| Compound | Symmetry | Functional | Result |
|---|---|---|---|
| BaGd2NiO5 | Immm | ML-r2SCAN, quasi-harmonic to first order | mean linear thermal expansion coefficient at room temperature from r2SCAN 11.3 ×10⁻⁶ K⁻¹ |
| Ge(SO3)2 | Pa-3 | ML-r2SCAN meta-GGA | mean linear CTE at room temperature 9.1 ×10⁻⁶ K⁻¹ |
| Fe2Pt6Au | Cm | ML-r2SCAN, quasi-harmonic to first order | mean linear thermal expansion coefficient at room temperature from r2SCAN 10.7 ×10⁻⁶ K⁻¹ |
| MgGe8Pt3W8 | P-42m | ML-r2SCAN, quasi-harmonic to first order | mean linear thermal expansion coefficient at room temperature from r2SCAN 6.4 ×10⁻⁶ K⁻¹ |
| Rb3SmF6 | P21/c | ML-r2SCAN, quasi-harmonic to first order | mean linear thermal expansion coefficient at room temperature from r2SCAN 23.3 ×10⁻⁶ K⁻¹ |
| YAl2C | P-3 | ML-r2SCAN, quasi-harmonic to first order | mean linear thermal expansion coefficient at room temperature from r2SCAN 9.3 ×10⁻⁶ K⁻¹ |
| TaRu2B2 | I4/mmm | ML-r2SCAN, quasi-harmonic to first order | mean linear thermal expansion coefficient at room temperature from r2SCAN 6.2 ×10⁻⁶ K⁻¹ |
| V5Ge3 | P63/mcm | ML-r2SCAN meta-GGA | mean linear CTE at room temperature 9.8 ×10⁻⁶ K⁻¹ |
| GaFe2O4 | Pnma | ML-r2SCAN, quasi-harmonic to first order | mean linear thermal expansion coefficient at room temperature from r2SCAN 8.3 ×10⁻⁶ K⁻¹ |
| LaMg2GaO5 | P-1 | ML-r2SCAN, quasi-harmonic to first order | mean linear thermal expansion coefficient at room temperature from r2SCAN 10.5 ×10⁻⁶ K⁻¹ |
| Cu2FeScS4 | Pmn21 | ML-r2SCAN meta-GGA | mean linear CTE at room temperature 7.3 ×10⁻⁶ K⁻¹ |
| Sc5Si4 | P41212 | ML-r2SCAN, quasi-harmonic to first order | mean linear thermal expansion coefficient at room temperature from r2SCAN 10.3 ×10⁻⁶ K⁻¹ |
| Sr6Nb2O11 | P1 | ML-r2SCAN, quasi-harmonic to first order | mean linear thermal expansion coefficient at room temperature from r2SCAN 10.2 ×10⁻⁶ K⁻¹ |
| Pb2PdMoO6 | P21/m | ML-r2SCAN meta-GGA | mean linear CTE at room temperature 10.9 ×10⁻⁶ K⁻¹ |
| RbMgNbO4 | P-1 | ML-r2SCAN meta-GGA | mean linear CTE at room temperature 15.1 ×10⁻⁶ K⁻¹ |
| B2O3 | C2/m | ML-r2SCAN meta-GGA | mean linear CTE at room temperature 8.2 ×10⁻⁶ K⁻¹ |